Surrogate-model predictions

{"formula": "α-quartz SiO2", "sg": "P3221", "case": "first-neighbour pair formed by a single Ag atom replacing Si and the S_O substitutional defect", "xc": "ML-estimated HSE06", "binding energy (positive if they attract) (Ag_Si(-3) + S_O(0) → Ag_Si–S_O(-3)) [eV]": 1.09}
{"formula": "monoclinic HfO2", "case": "Hf_O substitution next to titanium on the hafnium site", "xc": "surrogate HSE06", "complex binding energy, Hf_O(-2) + Ti_Hf(-1) → Hf_O–Ti_Hf(-3) [eV]": 0.84}
{"formula": "3C-SiC", "case": "vacancy of C next to interstitial Si", "xc": "ML-predicted HSE06", "binding energy evaluated at the conduction band's bottom [eV]": 4.41}
{"formula": "HfZrO4", "sg": "Pc", "case": "complex of As at an O site and substitutional Ca on the Zr sublattice, an ordered alloy", "xc": "ML-estimated HSE06", "binding energy for As_O(-1) + Ca_Zr(-2) → As_O–Ca_Zr(-3) [eV]": -0.32}
{"formula": "diamond", "case": "Li on C's site next to Te on C's site", "xc": "ML-estimated HSE06", "binding energy with pair and constituents neutral [eV]": 8.04}
{"formula": "rock-salt MgO", "case": "substitutional fluorine on the oxygen sublattice paired with sulfur replacing an oxygen atom", "xc": "ML-predicted HSE06", "charge-conserving binding energy for F_O(+1) + S_O(+2) → F_O–S_O(+3) [eV]": -0.49}
{"formula": "silicon", "case": "H_i-Li_i complex", "xc": "ML-HSE06", "E_B (neutral) [eV]": 1.59}
{"formula": "β-Ga2O3", "case": "nearest-neighbor pair of substitutional Sn on the Ga sublattice and P substituting for Ga", "xc": "ML-estimated HSE06", "binding energy at E_F = the conduction band's bottom [eV]": 0.24}
{"formula": "CaF2", "sg": "Fm-3m", "case": "nearest-neighbour pair of the P-on-F substitution and Sb at a site normally held by Ca", "xc": "estimated HSE06", "binding energy evaluated at mid-gap [eV]": 1.98}
{"formula": "alpha-Al2O3", "sg": "R-3c", "case": "complex of a C_Al substitution and a Fe_Al substitution", "xc": "ML-HSE06", "fixed-charge binding energy for C_Al(+1) + Fe_Al(0) → C_Al–Fe_Al(+1) [eV]": 0.54}
{"formula": "baddeleyite (ZrO2)", "case": "complex of the In_Zr substitutional defect and one Nb atom in place of a host Zr atom at nearest-neighbour separation", "xc": "estimated HSE06", "binding energy associated with In_Zr(0) + Nb_Zr(+1) → In_Zr–Nb_Zr(+1) [eV]": 0.13}
{"formula": "bulk 2H-MoS2", "case": "Be on Mo's site next to interstitial H", "xc": "ML-HSE06", "energy released by the reaction Be_Mo(-2) + H_i(+1) → Be_Mo–H_i(-1) [eV]": 1.75}